Surrogate-model predictions

Task: estimate the ML-predicted r2SCAN result for P migration by the vacancy mechanism in HfO2 [P21/c] (monoclinic, on O's site, paired with a vacancy of O, charge +1).
Answer: migration barrier 2.59 eV